Approximate values: calculated results with some random noise added.

The approximate HSE06 prediction for the (2-/0) transition level above the valence band of the vacancy–vacancy complex (V_Si–V_Si) in zinc-blende SiC (remark: v_Si–v_Si(0) can rearrange into a lower defect; v_Si–v_Si(-2) can rearrange into a lower defect) is about 1.48 eV.
The approximate r2SCAN number for the association energy for F_O (q = -1) + Zr_Y (q = 0) ⇌ (F_O-Zr_Y) (q = -1) (energy released on pairing) of the Zr–F complex (Zr_Y–F_O) in cubic Y2O3 is about 0.32 eV.
Within the approximate HSE06 approximation, the association energy for Fermi energy at the conduction band edge (energy released on pairing) for the Bi–Bi complex (Bi_Ge–Bi_Ge) in diamond-cubic Ge (Fd-3m) takes the value about 0.60 eV.
Evaluating the impurity energy difference (In0.5Al0.5As bulk minus In0.5Ga0.5As bulk) for P in place of As at the interface of In0.5Al0.5As on In0.5Ga0.5As(001) (1.44×10¹⁴ per cm²) with approximate HSE06 gives -0.06 eV.
[approximate r2SCAN] The free energy change per solute atom on segregation from the bulk to grain boundaries for a solid solution of titanium in nickel at a temperature of 900 K is -0.28 eV.
For the H–Al complex (H_i–Al_Si) in alpha-quartz SiO2, approximate r2SCAN gives the (0/+) donor level above the valence band as -0.15 eV.
For vacancy-assisted diffusion of substitutional C on O sites in monoclinic HfO2 (hafnium oxide) (P2_1/c, monoclinic, net charge 0), approximate r2SCAN gives the migration energy along [0 1 0] as about 2.64 eV.
With exchange and correlation described by approximate r²SCAN+rVV10 with HSE06 band edges, the p-type Schottky barrier height for body-centered cubic Mo(110) on an orthorhombic InPO4(011) substrate (remark: this method failed a lab check: a barrier's change between two metals on one substrate) is 3.83 eV.
Going by approximate r2SCAN, the activation energy of diffusion for Ti migration by the vacancy mechanism in Mo (Im-3m, bcc, on Mo's site, paired with a vacancy of Mo) should be about 4.93 eV.
Next is F_i at the Ge/Si(111) heterointerface (impurity sheet density 1.95×10¹⁴ cm⁻²) (remark: another sort of site lies lower), where approximate r2SCAN puts the segregation energy relative to bulk germanium at -0.06 eV.
The approximate HSE06+SOC data give the valence band offset E_v(In0.375Ga0.625As0.3125P0.6875) − E_v(GaAs) for In0.375Ga0.625As0.3125P0.6875/GaAs (substrate: GaAs(110)) as -0.2 eV.
